Surrogate-model predictions

[ML-HSE06] BN (F-43m), B on N's site next to La on B's site: binding energy (positive if they attract) (B_N(0) + La_B(+1) → B_N–La_B(+1)) = 2.67 eV
[surrogate HSE06] zinc-blende gallium arsenide, nearest-neighbor Ag_Ga–F_i pair: binding energy (positive if they attract) (Ag_Ga(-1) + F_i(+1) → Ag_Ga–F_i(0)) = 0.52 eV